Properties predicted by machine learning for known or invented materials

When Zn(0001) on MgTiO3(0001) (ilmenite structure) is calculated with ML-r2SCAN+rVV10 with HSE06 band edges, the barrier height ΦBn is 1.7 eV.

When PdMgF5 in C2/c is calculated with ML-HSE06, the ε_inf is 2.8.

When a neutral Mn vacancy in Mn2ZnInSi2 in P4mm (Mn-rich) is calculated with ML-r²SCAN, the defect formation enthalpy ΔHf is 1.2 eV.

We ran ML-r2SCAN+rVV10 on cubic K2Pt(110) grown on rhombohedral B(01-12) (remark: this method failed a lab check) and found that its work of separation is 1.9 J/m^2.